Estimated by a model fitted to DFT

When P63/mmc Mg(0001) on Im-3m W(111) is calculated with ML-predicted r²SCAN+rVV10, the work of separation is 2.85 J/m².
When La(111) on ZrO2(210) (polar orthorhombic hafnia structure) is calculated with ML-predicted r²SCAN+rVV10 (remark: this method failed a lab check: a work of adhesion's change between two substrates), the work of separation is 1.83 J/m².